ML estimates for real and hypothetical materials (not calculations):

Calculations on o-phosphoric anhydride with ML-r²SCAN yield a static relative permittivity of 4.88.
Calculations on CrV7Si3BO16 [R3m] with ML-r²SCAN yield a static relative permittivity of 11.3.
With ML-r²SCAN, we obtain for KNdO2 [R-3m, no. 166] a static relative permittivity of 15.9.
Calculations on CaCu2F8 [C2, no. 5] with ML-r²SCAN yield a static relative permittivity of 5.79.
Calculations on Mo2Sr2(CN2)N2 [Pnma] with ML-HSE yield a static relative permittivity of 17.3.
Calculations on Lu2Al2Pb2Au2S9 [P2, no. 3] with ML-r²SCAN yield a static relative permittivity of 20.0.
With ML-r2SCAN and r2SCAN+rVV10, we obtain for CaDy2Y3Cu9Te13 [P4bm] a static relative permittivity of 16.7.
Calculations on ordered Sn0.5Si0.5F3 [C2/c, no. 15] with ML-r²SCAN yield a static relative permittivity of 19.0.
With ML-r²SCAN, we obtain for LaMgP2 [P21/c, no. 14] a static relative permittivity of 21.3.
Calculations on HoFe7Cl8O8 [Immm, no. 71] with ML-r2SCAN+U and HSE06 yield a static relative permittivity of 14.3.
With ML-r2SCAN and PBEsol+U, we obtain for nickel thiogallate (NiGa2S4) [I-4, no. 82] a static relative permittivity of 10.0.
Calculations on Na6Cr2MoSe6O6 [P21/c, no. 14] with ML-r2SCAN and r2SCAN+rVV10 yield a static relative permittivity of 8.4.
With ML-r2SCAN+rVV10, we obtain for InGeSiAs [Pmc21] a static relative permittivity of 14.7.
With ML-PBEsol+U, we obtain for V11In2Pb3O30 [P1] a static relative permittivity of 17.7.
With ML-r2SCAN+U, we obtain for BaSn3W4O16 [P2/c] a static relative permittivity of 19.7.
With ML-r²SCAN, we obtain for Ba3Al2N4 [Amm2, no. 38] a static relative permittivity of 24.4.